Q: What does ML-r2SCAN with HSE06 band edges give for a nickel monovacancy in NiGeO3 [R-3] (at the allowed chemical potentials that minimize its formation energy) (remark: further charges may be stable)?
A: The E_form at the VBM (q = +2) is 1.8 eV.

Task: estimate the ML-r2SCAN with HSE06 band edges result for an aluminum interstitial in copper aluminum selenide [I-42d] (at the allowed chemical potentials that minimize its formation energy) (remark: further charges may be stable).
Answer: E_form at the VBM (q = +2) 2.0 eV

Task: estimate the ML-r2SCAN with HSE06 band edges result for phosphorus-site oxygen in zinc phosphide Zn7P10 [Fdd2] (at the allowed chemical potentials that minimize its formation energy) (remark: further charges may be stable).
Answer: E_form at the VBM (q = +2) 0.9 eV

Q: What does ML-r2SCAN with HSE06 band edges give for a gallium monovacancy in calcium gallium oxide Ca2Ga2O5 [Ima2] (at the allowed chemical potentials that minimize its formation energy) (remark: further charges may be stable)?
A: The E_form at the VBM (q = +2) is 3.0 eV.

Q: What does ML-r2SCAN with HSE06 band edges give for germanium-site aluminum in CaZrGeO5 [P-1] (at the allowed chemical potentials that minimize its formation energy) (remark: further charges may be stable)?
A: The E_form at the VBM (q = +2) is 0.6 eV.

Q: What does ML-r2SCAN with HSE06 band edges give for a lutetium interstitial in lutetium niobium sulfide LuNbS4 [P2/c] (at the allowed chemical potentials that minimize its formation energy) (remark: further charges may be stable)?
A: The E_form at the VBM (q = +2) is -0.1 eV.

Q: What does ML-r2SCAN with HSE06 band edges give for iridium-site scandium in diiridium trisulfide [Pbcn] (at the allowed chemical potentials that minimize its formation energy) (remark: further charges may be stable)?
A: The E_form at the VBM (q = +2) is 2.0 eV.

Task: estimate the ML-r2SCAN with HSE06 band edges result for radium on the calcium site in radium calcium oxide RaCaO2 [P3121] (at the allowed chemical potentials that minimize its formation energy) (remark: further charges may be stable).
Answer: E_form at the VBM (q = +2) 0.5 eV

Q: What does ML-r2SCAN+rVV10 with HSE06 band edges give for lanthanum-site aluminum in potassium lanthanum telluride KLaTe2 [R-3m] (at the allowed chemical potentials that minimize its formation energy) (remark: further charges may be stable)?
A: The E_form at the VBM (q = +2) is 1.1 eV.

Task: estimate the ML-r2SCAN with HSE06 band edges result for an oxygen interstitial in iron tungsten oxide Fe2WO6 [Pca21] (at the allowed chemical potentials that minimize its formation energy) (remark: further charges may be stable).
Answer: E_form at the VBM (q = +2) 0.7 eV

Q: What does ML-r2SCAN with HSE06 band edges give for magnesium-site iron in MgHgSi2P4 [I-4] (at the allowed chemical potentials that minimize its formation energy) (remark: further charges may be stable)?
A: The E_form at the VBM (q = +2) is 0.9 eV.

Q: What does ML-r2SCAN with HSE06 band edges give for a gadolinium monovacancy in ytterbium gadolinium oxide YbGdO3 [Pnma] (at the allowed chemical potentials that minimize its formation energy) (remark: further charges may be stable)?
A: The E_form at the VBM (q = +2) is 3.4 eV.

Q: What does ML-r2SCAN with HSE06 band edges give for Ge on Ca's site in La2CaGeO6 [I212121] (in the growth that favours it most) (remark: further charges may be stable)?
A: The E_form at the VBM (q = +2) is -4.7 eV.

Task: estimate the ML-r2SCAN with HSE06 band edges result for bismuth-site carbon in half-Heusler ZrCoBi (at the allowed chemical potentials that minimize its formation energy) (remark: further charges may be stable).
Answer: E_form at the VBM (q = +2) 4.5 eV

Q: What does ML-r2SCAN with HSE06 band edges give for interstitial S in Li2Mo2S7 [P-1] (in the growth that favours it most) (remark: further charges may be stable)?
A: The E_form at the VBM (q = +2) is -0.1 eV.

Task: estimate the ML-r2SCAN with HSE06 band edges result for an antimony monovacancy in BaZnSbF [P4/nmm] (at the allowed chemical potentials that minimize its formation energy) (remark: further charges may be stable).
Answer: E_form at the VBM (q = +2) 1.4 eV